Estimated by a model fitted to DFT

ML-predicted r²SCAN+rVV10 gives Fd-3m ZrW2(100) on P63/mmc PtSb(10-10) a work of separation of 3.54 J/m².
ML-predicted r²SCAN+rVV10 predicts that Cd(10-10)/NiSb(10-10) has a work of separation of 1.35 J/m².
ML-predicted r²SCAN+rVV10 predicts that Im-3m Cr(110) on Pm-3m FeNi3(100) has a work of separation of 5.16 J/m².
ML-predicted r²SCAN+rVV10 predicts that Sc₄C₃(100)/SiO₂(001) (I-42d) has a work of separation of 3.23 J/m².
ML-predicted r²SCAN+rVV10 gives P42/mnm CoGa3(001) on Fm-3m Ni(100) a work of separation of 3.79 J/m².
ML-predicted r²SCAN+rVV10 predicts that SiS₂(010)/tetragonal ZrO₂(001) has a work of separation of 0.23 J/m².
ML-predicted r²SCAN+rVV10 predicts that Ccce AuSn4(001) on P63/mmc InGaO3(10-10) (remark: this method failed a lab check: work of separation) has a work of separation of 0.85 J/m².
ML-predicted r²SCAN+rVV10 predicts that Mo(100)/BiInO₃(110) (remark: this method failed a lab check: work of separation) has a work of separation of 2.31 J/m².